Approximate values from a learned model (not simulated directly).

amorphous Ge35As15S50 by ML-r²SCAN+rVV10 (remark: a learned potential made the glass) → mass per unit volume 3.5 g/cm^3